Estimates for ideal, clean interfaces

We ran ML-estimated r²SCAN+rVV10 on lithium fluoride (100) with a tantalum(100) overlayer (remark: this method failed a lab check: work of separation) and found that its work per unit area to separate the interface into two free surfaces is 0.38 J/m2. When niobium(110) with a Ru2Si(100) overlayer is calculated with ML-estimated r²SCAN+rVV10, the work per unit area to separate the interface into two free surfaces is 5.52 J/m2. We ran ML-estimated r²SCAN+rVV10 on Ba2BiSbO6(01-12) with a magnesium sulfide (100) overlayer and found that its work per unit area to separate the interface into two free surfaces is 0.69 J/m2. We ran ML-estimated r²SCAN+rVV10 on beryllium oxide (0001)A with a scandium dodecaboride (111) overlayer (remark: this method failed a lab check: work of separation) and found that its work per unit area to separate the interface into two free surfaces is 3.1 J/m2.